1. Cr2 O16 Rb2 Se3 Y2 in P1̄: ML-r2SCANh static εr 8
2. Cr1 Mg1 O4 in Cmcm: ML-r2SCAN static εr 7
3. As2 Cd1 O8 Pt1 in C2/c: ML-r2SCAN static εr 9
4. Mg3 Ni3 O12 S1 Te1 in Pc: ML-r2SCANh static εr 9